Note: every value here is a machine-learned estimate of the named method's result; none was calculated or measured. Some random noise has been added.

We report the surrogate DFT-HSE06 binding energy of the complex for neutral pair from neutral constituents (energy cost of separating the pair) for H on F's site next to O on F's site in CaF2 (Fm-3m) as about 2.8 eV.
Entry for the 1NN complex of an adsorbed tantalum atom with the beryllium-on-W substitution in 1L WSe₂ (remark: all defects neutral): surrogate DFT-HSE06 defect-pair binding energy = about 4.1 eV.
Turning to a defect pair of S incorporated on the O sublattice and Si incorporated on the O sublattice in anatase (TiO₂), the surrogate DFT-HSE06 binding energy (energy cost of separating the pair) for neutral pair from neutral constituents amounts to -0.08 eV.
The surrogate DFT-HSE06 association energy (neutral pair from neutral constituents, energy cost of separating the pair) for the F_O-Ta_Zn complex in ZnO is about -1.2 eV.
We consider the Pt–Fe complex (Pt_i–Fe_i) in monoclinic ZrO2 (#14), for which the surrogate DFT-HSE06 association energy (energy released on pairing) for neutral pair from neutral constituents is about 0.36 eV.
For the association energy (isolated defects minus complex) for neutral pair from neutral constituents for the Cl_C-Mo_C complex in C (Fd3̄m), the surrogate DFT-HSE06 value is about 5.8 eV.
Using surrogate DFT-HSE06, we find that the binding energy (positive if they attract) (between neutral defects) for a pair made of a lithium-on-germanium substitution and the chromium interstitial in α-quartz GeO$_2$ is about 9.58 eV.
With exchange and correlation described by surrogate DFT-HSE06, the binding energy E$_b$ (neutral pair from neutral constituents, > 0 is attractive) for Ca on Hf's site next to interstitial Cu in monoclinic HfO2 (P21/c) is about 5.2 eV.
At the surrogate DFT-HSE06 level, the binding energy (positive if they attract) (between neutral defects) for P on Te's site next to interstitial Zn in zinc-blende CdTe (F-43m) is about 1.97 eV.
For the complex binding energy for neutral pair from neutral constituents (positive means attraction) for a substitutional oxygen impurity at the selenium site next to a substitutional hafnium impurity at the tungsten site in 2H-WSe$_{2}$, the surrogate DFT-HSE06 value is 1.0 eV.
For a complex of a phosphorus dopant on an arsenic site and interstitial carbon in B3 AlAs, the pair binding energy (neutral defects, energy cost of separating the pair) expected from surrogate DFT-HSE06 is 0.4 eV.
The surrogate DFT-HSE06 number for the pair binding energy for neutral defects (positive if bound) of S on O's site next to interstitial Mo in cubic Y2O3 (Ia-3) is 0.5 eV.
If you need the pairing energy (energy cost of separating the pair) for neutral defects for a vacancy of Zn next to Se on O's site in wurtzite ZnO (P63mc), surrogate DFT-HSE06 gives about 1.1 eV.
The binding energy (positive if they attract) (between neutral defects) that surrogate DFT-HSE06 assigns to the Te-Cr pair (Te_O–Crᵢ) in α-SnO is -0.9 eV.
[surrogate DFT-HSE06] The E_bind (energy cost of separating the pair) for neutral defects for a complex of a zinc interstitial and the sodium interstitial (Zn_i–Na_i) in ZnTe (zinc telluride) is 1.0 eV.
The short answer is that the surrogate DFT-HSE06 association energy (neutral defects, positive means attraction) for a defect pair of the carbon interstitial and a substitutional ruthenium impurity at the indium site in bixbyite In2O3 is 1.4 eV.
Turning to the Li$_{\mathrm{i}}$–Hf$_{\mathrm{La}}$ complex in rhombohedral perovskite LaAlO$_{3}$, the surrogate DFT-HSE06 E$_{b}$ for neutral defects (positive = bound) amounts to about 1.36 eV.
